Machine-learning estimates, not calculations

Compound  Method  Remark  Work of separation [J/m2]
rock-salt TbAs(100)/L12 NbIr3(100)  estimated r2SCAN+rVV10  -  3.24
orthorhombic BaZnOS(001)/cubic CsBr(110)  estimated r2SCAN+rVV10  -  0.28
hexagonal Cr2AlC(10-10)/cubic PbSe(110)  estimated r2SCAN+rVV10  this method failed a lab check: work of separation  1.01
Pm-3m CsBr(110) on Fd-3m ZnGa2O4(110)  estimated r2SCAN+rVV10  -  0.53
monoclinic MgGeO3(110)/TiO2(110) (P42/mnm)  estimated r2SCAN+rVV10  -  1.08
orthorhombic Pt2Ge3(100)/rhombohedral Bi2Se3(0001)  estimated r2SCAN+rVV10  this method failed a lab check: work of separation  0.82
fcc Cu(111)/cubic KTaO3(110)  estimated r2SCAN+rVV10  this method failed a lab check: work of separation  0.94
P-6m2 ZrTe(10-11) on I41/amd YPO4(110)  estimated r2SCAN+rVV10  this method failed a lab check: work of separation  1.08
rhombohedral SmSI(0001)/rhombohedral KTbS2(0001)  estimated r2SCAN+rVV10  -  0.24
P6/mmm TiB2(0001) on R-3m Ti8C5(01-15)  estimated r2SCAN+rVV10  -  4.51
orthorhombic Si2N2O(100)/hexagonal MoS2(0001)  estimated r2SCAN+rVV10  -  0.31
tetragonal CoGa3(100)/trigonal Ta2C(0001)  estimated r2SCAN+rVV10  -  3.99
Pm-3m PdCu3(100) on Fd-3m YPt2(100)  estimated r2SCAN+rVV10  -  3.37
hexagonal C(0001)/cubic Pd13Te3(111)  estimated r2SCAN+rVV10  -  0.78
orthorhombic HfSi(001)/rhombohedral Bi(0001)  estimated r2SCAN+rVV10  -  0.96
tetragonal CuAu(110)/cubic CsF(100)  estimated r2SCAN+rVV10  this method failed a lab check: work of separation  0.32